* Y2AlIn (space group P21/m, #11), neutral vacant In site (Vac_In), In-rich growth conditions: ML-DFT (r2SCAN) defect formation enthalpy ΔH_f 2.38 eV
* TaCuSi (space group F-43m, #216), neutral vacant Cu site (Vac_Cu), Cu-rich growth conditions: ML-DFT (r2SCAN) defect formation enthalpy ΔH_f 0.45 eV
* Ga4Sb2S9 (space group C2/c, #15), neutral vacant S site (Vac_S), S-rich growth conditions: ML-r2SCAN+rVV10 defect formation enthalpy ΔH_f 1.92 eV
* FeMo2 (space group Fm-3m, #225), neutral vacant Mo site (Vac_Mo), Mo-rich growth conditions: ML-DFT (r2SCAN) defect formation enthalpy ΔH_f 2.60 eV
* Zn5SeO4 (space group I-4m2), neutral Zn vacancy, Zn-rich: ML-DFT (r2SCAN) defect formation enthalpy ΔH_f 4.24 eV
* Zr8V2CuPdPt3 (space group Ima2, #46), neutral vacant Pd site (Va_Pd), Pd-rich growth conditions: ML-DFT (r2SCAN) defect formation enthalpy ΔH_f 2.68 eV
* Mg2CrSi3NiGe3 (space group Cmmm, #65), neutral vacant Ni site (Vac_Ni), Ni-rich growth conditions: ML-DFT (r2SCAN) defect formation enthalpy ΔH_f 2.03 eV
* Fe4Ni15Si (space group P4/mmm), neutral Ni vacancy, Ni-rich: ML-DFT (r2SCAN) defect formation enthalpy ΔH_f 1.53 eV
* chalcopyrite AgAlTe2, neutral vacant Ag site (Vac_Ag), Ag-rich growth conditions: ML-r2SCAN+rVV10 defect formation enthalpy ΔH_f 0.55 eV
* Ti2Ni3Bi3 (space group Fdd2, #43), neutral vacant Bi site (Vac_Bi), Bi-rich growth conditions: ML-r2SCAN+rVV10 defect formation enthalpy ΔH_f 1.85 eV
* Ni15ZnO16 (space group P1), neutral O vacancy, O-rich: ML-DFT (r2SCAN) defect formation enthalpy ΔH_f 4.05 eV
* TaVW4Mo2 (space group P-4m2, #115), neutral vacant W site (Va_W), W-rich growth conditions: ML-DFT (r2SCAN) defect formation enthalpy ΔH_f 3.76 eV
* FePt13 (space group C2/m, #12), neutral vacant Fe site (Vac_Fe), Fe-rich growth conditions: ML-DFT (r2SCAN) defect formation enthalpy ΔH_f 1.84 eV
* Ca16Pr7GaSi8O44 (space group C2, #5), neutral vacant O site (Vac_O), O-rich growth conditions: ML-PBE0 defect formation enthalpy ΔH_f 4.77 eV
* MnB4Pd13S11 (space group P-3m1, #164), neutral vacant S site (Vac_S), S-rich growth conditions: ML-DFT (r2SCAN) defect formation enthalpy ΔH_f 2.35 eV
* CuScTe2 (space group P3m1), neutral Cu vacancy, Cu-rich: ML-r2SCAN+rVV10 defect formation enthalpy ΔH_f -0.30 eV
* CaHgMo2O8 (space group I-4, #82), neutral vacant Hg site (Vac_Hg), Hg-rich growth conditions: ML-DFT (r2SCAN) defect formation enthalpy ΔH_f 4.76 eV
* AuSnTe (space group P213, #198), neutral vacant Te site (Vac_Te), Te-rich growth conditions: ML-r2SCAN+rVV10 defect formation enthalpy ΔH_f 1.53 eV
* MoOS (space group Immm, #71), neutral vacant Mo site (Vac_Mo), Mo-rich growth conditions: ML-r2SCAN+rVV10 defect formation enthalpy ΔH_f 4.57 eV
* BeO (space group P63mc, #186), neutral vacant Be site (Vac_Be), Be-rich growth conditions: ML-DFT (r2SCAN) defect formation enthalpy ΔH_f 9.74 eV
* SiSn9O20 (space group C2/m), neutral Si vacancy, Si-rich: ML-DFT (r2SCAN) defect formation enthalpy ΔH_f 13.82 eV
* USc2N4 (space group Cmcm, #63), neutral vacant N site (Vac_N), N-rich growth conditions: ML-DFT (r2SCAN) defect formation enthalpy ΔH_f 1.51 eV
* CaGa2O4 (space group Pnma, #62), neutral vacant O site (Vac_O), O-rich growth conditions: ML-DFT (r2SCAN) defect formation enthalpy ΔH_f 5.57 eV
* HgGeN2 (space group Pna21, #33), neutral vacant N site (Vac_N), N-rich growth conditions: ML-DFT (r2SCAN) defect formation enthalpy ΔH_f 0.76 eV
* MgNbZnCrN4 (space group P2/m), neutral Cr vacancy, Cr-rich: ML-DFT (r2SCAN) defect formation enthalpy ΔH_f 4.89 eV
* Ca2PdCu (space group R3m, #160), neutral vacant Pd site (Vac_Pd), Pd-rich growth conditions: ML-r2SCAN+rVV10 defect formation enthalpy ΔH_f 1.63 eV
* ZrSnO4 (space group C2/c, #15), neutral vacant O site (Vac_O), O-rich growth conditions: ML-DFT (r2SCAN) defect formation enthalpy ΔH_f 4.17 eV
* Bi3B3C (space group Cmcm, #63), neutral vacant Bi site (Vac_Bi), Bi-rich growth conditions: ML-DFT (r2SCAN) defect formation enthalpy ΔH_f 0.95 eV
* Mn2Ni3Si3 (space group Im-3m, #229), neutral vacant Si site (Vac_Si), Si-rich growth conditions: ML-DFT (r2SCAN) defect formation enthalpy ΔH_f 1.23 eV
* HfNi2Zn2 (space group I4/mmm, #139), neutral vacant Hf site (Vac_Hf), Hf-rich growth conditions: ML-DFT (r2SCAN) defect formation enthalpy ΔH_f 3.56 eV
* LaYCu2O2Te2 (space group P4mm, #99), neutral vacant O site (Vac_O), O-rich growth conditions: ML-DFT (r2SCAN) defect formation enthalpy ΔH_f 6.51 eV
* Tl2HgHfSe4 (space group I-42m, #121), neutral vacant Se site (Vac_Se), Se-rich growth conditions: ML-r2SCAN+rVV10 defect formation enthalpy ΔH_f 1.95 eV